Surrogate-model predictions

Fm-3m HoS(100) on P2/c ScTaO4(110) by ML-estimated r2SCAN+rVV10 (remark: this method failed a lab check: work of separation) → work of separation W_sep 1.22 J/m²